- trigonal CaMg2Bi2(0001)/orthorhombic Ba2ZnSb2(110) heterojunction: ML-r2SCAN+rVV10 with HSE06 band edges valence-band edge of CaMg2Bi2 above that of Ba2ZnSb2 0.3 eV
- orthorhombic Sr2Si(010)/cubic Ge(111) heterojunction: ML-r2SCAN+rVV10 with HSE06 band edges valence-band edge of Sr2Si above that of Ge -0.4 eV
- trigonal La2O2S(0001)/tetragonal CuBSe2(103) heterojunction: ML-r2SCAN+rVV10 with HSE06 band edges valence-band edge of La2O2S above that of CuBSe2 -1.2 eV
- cubic KMgF3(110)/trigonal SrMg2Bi2(0001) heterojunction: ML-r2SCAN+rVV10 with HSE06 band edges valence-band edge of KMgF3 above that of SrMg2Bi2 -7.2 eV
- tetragonal GeO2(100)/rhombohedral KNdTe2(10-11) heterojunction: ML-r2SCAN+rVV10 with HSE06 band edges (remark: 4f levels left out) valence-band edge of GeO2 above that of KNdTe2 -3.4 eV
- orthorhombic SiS2(100)/orthorhombic CdP2(100) heterojunction: ML-r2SCAN+rVV10 with HSE06 band edges valence-band edge of SiS2 above that of CdP2 -2.3 eV
- rhombohedral YOF(0001)/SiO2(001) (I-42d) heterojunction: ML-r2SCAN+rVV10 with HSE06 band edges valence-band edge of YOF above that of SiO2 1.6 eV
- cubic CaO(100)/tetragonal SnO2(110) heterojunction: ML-r2SCAN+rVV10 with HSE06 band edges valence-band edge of CaO above that of SnO2 2.2 eV
- rhombohedral InGaZnO4(11-20)/CaGd2O4(001) (Pnma) heterojunction: ML-r2SCAN+rVV10 with HSE06 band edges (remark: 4f levels left out) valence-band edge of InGaZnO4 above that of CaGd2O4 -0.4 eV
- P-4m2 AlInAs2(001) [zincblende (100)] on P63/mmc LaSeF(10-12), fit 2: ML-r2SCAN+rVV10 with HSE06 band edges valence-band edge of AlInAs2 above that of LaSeF 1.3 eV
- rhombohedral ZnGeO3(0001)/tetragonal ZnSiAs2(100) heterojunction: ML-r2SCAN+rVV10 with HSE06 band edges valence-band edge of ZnGeO3 above that of ZnSiAs2 -2.5 eV
- tetragonal Ca4Sb2O(001)/rhombohedral InF3(10-14) heterojunction: ML-r2SCAN+rVV10 with HSE06 band edges valence-band edge of Ca4Sb2O above that of InF3 6.0 eV